Nb2O5(100) (C2/c)/InSe(0001) (P63/mmc) heterojunction by ML-r2SCAN+rVV10 with HSE06 band edges => barrier height for holes going from Nb2O5 to InSe -2.92 eV
SiC(110) (F-43m)/CuBSe2(101) (I-42d) heterojunction, fit 2 by ML-r2SCAN+rVV10 with HSE06 band edges => barrier height for holes going from SiC to CuBSe2 -1.04 eV
MoTe2(0001) (P63/mmc)/CuBS2(101) (I-42d) heterojunction by ML-r2SCAN+rVV10 with HSE06 band edges => barrier height for holes going from MoTe2 to CuBS2 0.04 eV
I41/amd TiO2(101) on R3c BiFeO3(11-20) by ML-r2SCAN+rVV10 with HSE06 band edges => barrier height for holes going from TiO2 to BiFeO3 -0.82 eV